Estimates, from a fitted model

Figure 3. Structure of Ca4GdAl3O10, whose ML-estimated relative permittivity is 16.